{"formula": "orthorhombic HfRhIrIn", "sg": "Cmmm", "xc": "ML-r2SCAN meta-GGA", "electrical resistivity at 300 K [micro-ohm cm]": 13.2}
{"formula": "cubic Li3Fe", "sg": "Fm-3m", "xc": "ML-r2SCAN meta-GGA", "electrical resistivity at 300 K [micro-ohm cm]": 28.3}
{"formula": "monoclinic La6PtAu5", "sg": "P2/m", "xc": "ML-r2SCAN meta-GGA", "electrical resistivity at 300 K [micro-ohm cm]": 46.1}
{"formula": "orthorhombic Nd2Mg5Si", "sg": "Cmcm", "xc": "ML-r2SCAN meta-GGA", "electrical resistivity at 300 K [micro-ohm cm]": 53}
{"formula": "orthorhombic TiFeSi", "sg": "Fmmm", "xc": "ML-r2SCAN meta-GGA", "electrical resistivity at 300 K [micro-ohm cm]": 69}
{"formula": "orthorhombic Hf3GeC", "sg": "Cmcm", "xc": "ML-r2SCAN meta-GGA", "electrical resistivity at 300 K [micro-ohm cm]": 28.7}
{"formula": "cubic AuAs", "sg": "Fm-3m", "xc": "ML-PBEsol + SOC", "electrical resistivity at 300 K [micro-ohm cm]": 13.5}
{"formula": "orthorhombic UOs3B2", "sg": "Amm2", "xc": "ML-r2SCAN meta-GGA", "electrical resistivity at 300 K [micro-ohm cm]": 75}
{"formula": "cubic Cu7Zn", "sg": "Fm-3m", "xc": "ML-r2SCAN meta-GGA", "electrical resistivity at 300 K [micro-ohm cm]": 2.69}
{"formula": "trigonal MgSc2Si2", "sg": "P-3m1", "xc": "ML-r2SCAN meta-GGA", "electrical resistivity at 300 K [micro-ohm cm]": 42.9}
{"formula": "hexagonal LaC10", "sg": "P-62m", "xc": "ML-DFT (PBEsol)", "electrical resistivity at 300 K [micro-ohm cm]": 9.9}
{"formula": "HoNiC2", "sg": "Amm2", "xc": "ML-DFT (PBEsol)", "electrical resistivity at 300 K [micro-ohm cm]": 64}
{"formula": "tetragonal Y3BeSi6P2", "sg": "P-4", "xc": "ML-r2SCAN meta-GGA", "electrical resistivity at 300 K [micro-ohm cm]": 35.1}
{"formula": "orthorhombic Tb2Co2Al", "sg": "Immm", "xc": "ML-r2SCAN meta-GGA", "electrical resistivity at 300 K [micro-ohm cm]": 59}
{"formula": "Ti3Au2Al3", "sg": "Pmmm", "xc": "ML-r2SCAN meta-GGA", "electrical resistivity at 300 K [micro-ohm cm]": 33.1}
{"formula": "TiTaC2", "sg": "C2", "xc": "ML-r2SCAN meta-GGA", "electrical resistivity at 300 K [micro-ohm cm]": 17.5}
{"formula": "monoclinic ScCo3P2", "sg": "C2/m", "xc": "ML-PBEsol + SOC", "electrical resistivity at 300 K [micro-ohm cm]": 82}
{"formula": "orthorhombic NiPd5Cu2", "sg": "Pbam", "xc": "ML-r2SCAN meta-GGA", "electrical resistivity at 300 K [micro-ohm cm]": 6.6}
{"formula": "tetragonal YNi4P3", "sg": "P4/mmm", "xc": "ML-r2SCAN meta-GGA", "electrical resistivity at 300 K [micro-ohm cm]": 21.5}
{"formula": "rhombohedral YPt8Ag3", "sg": "R3m", "xc": "ML-DFT (PBEsol)", "electrical resistivity at 300 K [micro-ohm cm]": 19.1}
{"formula": "rhombohedral ditungsten trinitride (W2N3)", "sg": "R-3m", "xc": "ML-r2SCAN meta-GGA", "electrical resistivity at 300 K [micro-ohm cm]": 33.0}
{"formula": "Fe3P4", "sg": "Immm", "xc": "ML-r2SCAN meta-GGA", "electrical resistivity at 300 K [micro-ohm cm]": 32.6}
{"formula": "MnAlCrPRh2", "sg": "Cm", "xc": "ML-DFT (PBEsol)", "electrical resistivity at 300 K [micro-ohm cm]": 70}
{"formula": "monoclinic Ca3AlNi2Rh2", "sg": "Cm", "xc": "ML-r2SCAN meta-GGA", "electrical resistivity at 300 K [micro-ohm cm]": 24.8}